Calculated results with some random noise added

With approximate HSE06, we obtain for nitrogen replacing an oxygen atom paired with titanium at a magnesium site in MgO (Fm-3m) a charge-conserving binding energy for N_O(-1) + Ti_Mg(+2) → N_O–Ti_Mg(+1) of 2.71 eV.

Calculations on La on Zr's site next to Ti on Zr's site in monoclinic ZrO2 with approximate HSE06 (remark: the host may rearrange around La_Zr–Ti_Zr(+1)) yield a binding energy (positive if they attract) (La_Zr(0) + Ti_Zr(+1) → La_Zr–Ti_Zr(+1)) of 1.05 eV.

With approximate HSE06, we obtain for the Ca_Al-Si_Al complex in α-Al2O3 a binding energy, neutral complex from neutral partners of 6.68 eV.

Calculations on N on the O sublattice and a single O vacancy on neighbouring sites in cubic Y2O3 with approximate HSE06 yield a stabilization energy of the pair in N_O(-1) + v_O(0) → N_O–v_O(-1) of 0.29 eV.

With approximate HSE06, we obtain for H at an interstitial site and a single Hf vacancy side by side in o-HfO2 (Pca21) (remark: the host may rearrange around v_Hf–H_i(+2); a lower state of v_Hf–H_i(+2) may be missing; v_Hf(0) can rearrange into a lower defect; the host may rearrange around v_Hf(0); v_Hf can rearrange into a lower defect) an energy lowering upon pairing, v_Hf(0) + H_i(+1) + h⁺ → v_Hf–H_i(+2) of 1.58 eV.

Calculations on Be on the B sublattice and the N monovacancy on neighbouring sites in cubic BN with approximate HSE06 (remark: Be_B–v_N(-2) has rearranged away from the named sites; v_N can rearrange into a lower defect) yield a fixed-charge binding energy for Be_B(-1) + v_N(-1) → Be_B–v_N(-2) of -0.12 eV.

With approximate HSE06, we obtain for the Nb_Sn substitutional defect next to Sb substituting for Sn in rutile SnO2 a fixed-charge binding energy (q = +1) of -0.37 eV.

With approximate HSE06, we obtain for a vacant Al site beside Hf in place of one Al atom in rhombohedral LaAlO3 a E_B (neutral) of 4.2 eV.

Calculations on Y occupying one Sn site and the O vacancy side by side in alpha-SnO (P4/nmm) with approximate HSE06 (remark: Y_Sn–v_O(+1) has rearranged away from the named sites) yield a binding energy (positive if they attract) (between neutral defects) of 0.21 eV.

Calculations on Zn on Si's site next to interstitial H in silicon with approximate HSE06 yield a binding energy (positive if they attract) (between neutral defects) of 2.24 eV.

Calculations on nitrogen in place of one carbon atom paired with a Si_C substitution in C (Fd-3m) with approximate HSE06 yield a stabilization energy of the pair in N_C(-1) + Si_C(0) → N_C–Si_C(-1) of 1.87 eV.

Calculations on N on the C sublattice directly beside Sc occupying one Si site in 4H-SiC with approximate HSE06 yield a binding energy for E_F pinned at the conduction band's bottom of 1.07 eV.

With approximate HSE06, we obtain for Be at a site normally held by Al immediately neighbouring an empty N lattice site in wurtzite AlN an energy lowering upon pairing, Be_Al(-1) + v_N(0) → Be_Al–v_N(-1) of 0.48 eV.

Calculations on a Be atom occupying a B site paired with a missing B atom in zinc-blende BAs with approximate HSE06 yield a charge-conserving binding energy for Be_B(-1) + v_B(0) + h⁺ → Be_B–v_B(0) of 0.45 eV.

With approximate HSE06, we obtain for a single Si atom replacing In directly beside the P monovacancy in zinc-blende InP a binding energy of the pair in charge state +2 of 0.01 eV.

With approximate HSE06, we obtain for the 1NN complex of a single N atom replacing O with Al occupying one In site in c-In2O3 (remark: the host may rearrange around Al_In–N_O(+5); Al_In–N_O(+5) may not be converged; N_O(+5) may not be converged) an equilibrium binding energy at the host's own trapped hole's level of 0.69 eV.

Calculations on the La_Zr-Mg_Hf pair in HfZrO4 (Pc) (an ordered alloy) with approximate HSE06 (remark: the host may rearrange around La_Zr–Mg_Hf(+2); the host may rearrange around La_Zr(+2); the host may rearrange around Mg_Hf(+1); a lower state of Mg_Hf(+1) may be missing) yield an equilibrium binding energy at the host's own trapped hole's level of 0.89 eV.

With approximate HSE06, we obtain for the nearest-neighbour pair of a vacant Sc site and the Zr-on-Sc substitution in bixbyite Sc2O3 (remark: the host may rearrange around Zr_Sc–v_Sc(+2); the host may rearrange around v_Sc(+1)) a binding energy (attraction positive) for Zr_Sc(+1) + v_Sc(+1) → Zr_Sc–v_Sc(+2) of -0.13 eV.

Calculations on a V_O vacancy next to a H_i interstitial in wurtzite BeO with approximate HSE06 yield a neutral complex dissociation energy of 2.8 eV.

With approximate HSE06, we obtain for Hf on Ge's site next to interstitial H in quartz-type GeO2 a charge-neutral pair binding energy of -0.11 eV.

Calculations on F replacing an O atom next to Si at a Ga site in β-Ga2O3 with approximate HSE06 yield a pair binding energy at total charge +2 of -0.6 eV.

With approximate HSE06, we obtain for an Al atom occupying a Zn site next to a missing In atom in InGaZnO4 (P2/m) (an ordered alloy) (remark: Al_Zn–v_In(+1) can rearrange into a lower defect; the host may rearrange around Al_Zn–v_In(+1); Al_Zn–v_In can rearrange into a lower defect; the host may rearrange around v_In(0)) a complex binding energy for total charge +1 of -0.02 eV.

With approximate HSE06, we obtain for the nearest-neighbour pair of Al at a site normally held by Si and a single N vacancy in β-Si3N4 (P63/m) a binding energy (positive if they attract) (Al_Si(-1) + v_N(+3) → Al_Si–v_N(+2)) of 2.4 eV.

With approximate HSE06, we obtain for substitutional N on the O sublattice next to a vacancy on the O site in sinoite (Si2N2O) a binding energy, neutral complex from neutral partners of 0.09 eV.

With approximate HSE06, we obtain for As on Si's site next to interstitial F in zinc-blende SiGe (F-43m) (an ordered alloy) (remark: F_i can rearrange into a lower defect) a Fermi-level-dependent binding energy at mid-gap of 0.73 eV.

Calculations on Si at a site normally held by Ga in the first coordination shell of Li at a site normally held by Ga in wurtzite GaN with approximate HSE06 yield a pair binding energy for a Fermi level at mid-gap of 0.79 eV.

Calculations on substitutional Al on the Si sublattice paired with N in place of one O atom in zircon-type HfSiO4 with approximate HSE06 (remark: Al_Si–N_O(+4) has rearranged away from the named sites; N_O(+5) may not be converged; the host may rearrange around N_O(+5)) yield a fixed-charge binding energy for Al_Si(-1) + N_O(+5) → Al_Si–N_O(+4) of 4.7 eV.

With approximate HSE06, we obtain for substitutional O on the As site next to As occupying one Ga site in zinc-blende GaAs (F-43m) (remark: the host may rearrange around O_As(-1)) a binding energy of the complex formed via As_Ga(0) + O_As(-1) → As_Ga–O_As(-1) of 1.66 eV.

Calculations on P on the S sublattice and one N atom in place of a host S atom on neighbouring sites in 2H-MoS2 (P63/mmc) with approximate HSE06 yield a binding energy (positive if they attract) (between neutral defects) of 0.18 eV.

With approximate HSE06, we obtain for Al on Si's site next to Y on Zr's site in zircon, ZrSiO4 an energy lowering upon pairing, Al_Si(0) + Y_Zr(0) → Al_Si–Y_Zr(0) of 0.13 eV.

Calculations on F occupying one O site adjacent to a single Si vacancy in alpha-quartz SiO2 (P3221) with approximate HSE06 yield a binding energy of the pair in charge state 0 of 4.76 eV.